At the ML-r2SCAN and r2SCAN+rVV10 level, AgMo2(PO4)3 (#15) shows an optical dielectric constant of 4.1.

At the ML-HSE06 level, RaAlF5 (#4) shows an optical dielectric constant of 2.2.

At the ML-r2SCAN level, AgMgPO4 (#14) shows an optical dielectric constant of 2.9.

At the ML-r2SCAN and HSE06 level, AgPtPbF7 (P6322) shows an optical dielectric constant of 2.9.

According to ML-HSE06, AgGaO2 (#166) has an optical dielectric constant of 5.0.

According to ML-r2SCAN, Sr2BiInO6 (#14) has an optical dielectric constant of 4.7.

According to ML-HSE06, SrAg2SnSeS3 (P1) has an optical dielectric constant of 6.1.

At the ML-r2SCAN level, Lu2Cr3O12 (#60) shows an optical dielectric constant of 3.3.

At the ML-r2SCAN level, NdBi2O4F (P4/mmm) shows an optical dielectric constant of 5.1.

At the ML-HSE06 level, FeSc3O6 (#187) shows an optical dielectric constant of 4.5.

At the ML-r2SCAN level, LiZnRaAlS4 (#82) shows an ε_elec from r2SCAN of 4.6.

According to ML-r2SCAN, CdTeO4 (#13) has an optical dielectric constant of 4.2.

According to ML-r2SCAN, NaCa3GeSe3 (#217) has an optical dielectric constant of 6.1.

At the ML-r2SCAN0 level, Ba2Hg(CO3)2 (#15) shows an optical dielectric constant of 2.8.

At the ML-r2SCAN level, MgAl2GeP4 (#26) shows an ε_elec from r2SCAN of 7.9.

According to ML-r2SCAN, BaZnGe2As2P2 (P-1) has an ε_elec from r2SCAN of 11.

According to ML-HSE06, Ba2GeTe2Se2 (P21/m) has an optical dielectric constant of 6.1.

According to ML-HSE06, Ba3SrGa2Sb2O12 (Pn-3m) has an optical dielectric constant of 4.1.

According to ML-HSE06, MgHgNiF6 (P-31c) has an optical dielectric constant of 2.4.

According to ML-r2SCAN+U and HSE06, Mn2TlZnF7 (#2) has an optical dielectric constant of 2.6.

According to ML-HSE06, K3NaOs2O8 (P-3m1) has an optical dielectric constant of 2.9.

According to ML-r2SCAN and r2SCAN+rVV10, K2Ba3Sc8Br2O15 (#121) has an optical dielectric constant of 3.9.

According to ML-r2SCAN and r2SCAN+rVV10, RbBi3S5 (Pnma) has an optical dielectric constant of 9.

At the ML-HSE06 level, La2ZnMnO6 (Pcca) shows an optical dielectric constant of 5.3.